Surrogate-model predictions

estimated r2SCAN+rVV10 gives Cmcm NiB(010) on I4/mcm Co2B(110) a separation work of 4.3 J m-2.

estimated r2SCAN+rVV10 gives Bi2GeTe4(0001) [R-3m] covered by ThGe(100) [Fm-3m] (remark: this method failed a lab check: work of separation) a separation work of 0.8 J m-2.

estimated r2SCAN+rVV10 gives Na(100) [Im-3m] covered by Zr5Te6(10-11) [P-3m1] a separation work of 0.8 J m-2.

estimated r2SCAN+rVV10 predicts that Au(111)/KCl(110) (remark: this method failed a lab check: a work of adhesion's change between two substrates) has an ideal work of separation (W_sep) of 0.4 J m-2.

estimated r2SCAN+rVV10 predicts that Fe3Al2Si4(001) [Cmcm] covered by NiSi(111) [Pnma] has a separation work of 3.8 J m-2.

estimated r2SCAN+rVV10 gives Pt(001)/NaCl(110) (remark: this method failed a lab check: a work of adhesion's change between two substrates) an ideal work of separation (W_sep) of 0.7 J m-2.

estimated r2SCAN+rVV10 predicts that PbS(100) [Fm-3m] covered by NbGa3(001) [I4/mmm] (remark: this method failed a lab check: work of separation) has a separation work of 1.2 J m-2.

estimated r2SCAN+rVV10 gives ZrSi2(010) [Cmcm] covered by YbHg(110) [Pm-3m] a separation work of 2.4 J m-2.

estimated r2SCAN+rVV10 gives MnBi(10-10) [P63/mmc] covered by Fe4N(110) [Pm-3m] a separation work of 2.4 J m-2.

estimated r2SCAN+rVV10 predicts that Mg(10-11) [P63/mmc] covered by PaN(111) [Fm-3m] has a separation work of 2.1 J m-2.

estimated r2SCAN+rVV10 gives Pnma Cr3C2(001) on F-43m LiAlGe(110) (remark: this method failed a lab check: work of separation) a separation work of 2.7 J m-2.

estimated r2SCAN+rVV10 gives F-43m AlSb(110) on Cmcm SnSe(010) a separation work of 0.4 J m-2.

estimated r2SCAN+rVV10 gives Nb(110) [Im-3m] covered by NbAs2(20-1) [C2/m] a separation work of 4.4 J m-2.

estimated r2SCAN+rVV10 predicts that Be(0001) on NiSi(210) (MnP structure) (remark: this method has passed no lab check, and failed one on pairs that react) has an ideal work of separation (W_sep) of 3 J m-2.

estimated r2SCAN+rVV10 predicts that I41/amd Sn(110) on P63/mmc Na3P(0001) (remark: this method failed a lab check: work of separation) has a separation work of 1 J m-2.

estimated r2SCAN+rVV10 gives Mo2N(101) [I41/amd] covered by Ti(0001) [P63/mmc] a separation work of 5 J m-2.

estimated r2SCAN+rVV10 predicts that PbTiO3(100) [P4mm] covered by Co(10-10) [P63/mmc] (remark: this method failed a lab check: work of separation) has a separation work of 1.8 J m-2.

estimated r2SCAN+rVV10 gives HfO2(100) [P42/nmc] covered by BiGaO3(001) [Pcca] a separation work of 1.7 J m-2.

estimated r2SCAN+rVV10 gives Ga3PO7(11-20) [R3m] covered by TiSi(210) [Pnma] (remark: this method failed a lab check: work of separation) a separation work of 2.2 J m-2.

estimated r2SCAN+rVV10 gives Co(10-11) [P63/mmc] covered by TaN(10-10) [P-62m] a separation work of 3.8 J m-2.

estimated r2SCAN+rVV10 gives R-3m PtCoO2(01-12) on P63/mmc Zr3Al3C5(0001) a separation work of 3.2 J m-2.

estimated r2SCAN+rVV10 predicts that Al4C3(0001) [R-3m] covered by Ag2F(01-11) [P-3m1] (remark: this method failed a lab check: work of separation) has a separation work of 1.8 J m-2.

estimated r2SCAN+rVV10 predicts that Pnma Ir2Si(001) on C2/c CaGa4O7(110) (remark: this method failed a lab check: work of separation) has a separation work of 2 J m-2.

estimated r2SCAN+rVV10 predicts that NdB3O6(10-1) [C2/c] covered by YAg(100) [Pm-3m] (remark: this method failed a lab check: work of separation) has a separation work of 1.7 J m-2.

estimated r2SCAN+rVV10 gives CuZn(110)/N-terminated ε-TaN-type TaN(11−21) (remark: this method has passed no lab check, and failed one on pairs that react) an ideal work of separation (W_sep) of 2.1 J m-2.

estimated r2SCAN+rVV10 predicts that Al3Sc(111)/ZrN(110) (remark: this method has passed no lab check, and failed one on pairs that react) has an ideal work of separation (W_sep) of 3 J m-2.

estimated r2SCAN+rVV10 gives As2SO6(001) [P21212] covered by Be(0001) [P63/mmc] (remark: this method failed a lab check: work of separation) a separation work of 0.5 J m-2.

estimated r2SCAN+rVV10 gives Pm-3m SrTl(110) on P-3m1 Sc2C(0001) a separation work of 1.7 J m-2.

estimated r2SCAN+rVV10 predicts that Ba2NF(10-14) [R-3m] covered by NdTe(100) [Fm-3m] (remark: this method failed a lab check: work of separation) has a separation work of 0.8 J m-2.

estimated r2SCAN+rVV10 predicts that Fm-3m MgSe(100) on I41/a BaMoO4(112) has a separation work of 0.7 J m-2.

estimated r2SCAN+rVV10 predicts that Ba3GeO(010) [Pnma] covered by WO3(001) [P4/nmm] has a separation work of 1.7 J m-2.

estimated r2SCAN+rVV10 gives LaN(100) [Fm-3m] covered by Zr5Te4(110) [I4/m] (remark: this method failed a lab check: work of separation) a separation work of 1.4 J m-2.